Learned estimates of DFT results for possibly hypothetical materials:

We ran ML-DD-RSH-CAM on the point defect Si<sub>B</sub> in B1 Ca3 N3 (P6<sub>3</sub>/mmc) (remark: further charges may be stable) and found that its (-/0) acceptor level above the valence band is 1.60 eV.

When the point defect F<sub>i</sub> in Ba2 Ca3 F22 Ga2 In2 (Pnnm) is calculated with ML-HSE06 (remark: further charges may be stable), the (-/0) acceptor level above the valence band is 2.15 eV.

We ran ML-r2SCAN with HSE06 band edges on O vacancy in CsGd(CO3)2 (C2/c) (remark: further charges may be stable) and found that its (-/0) acceptor level above the valence band is 5.45 eV.

When the point defect Va<sub>Cs</sub> in Cs1 Ga1 S2 (R-3m) is calculated with ML-r2SCAN+rVV10 with HSE06 band edges (remark: further charges may be stable), the (-/0) acceptor level above the valence band is 0.74 eV.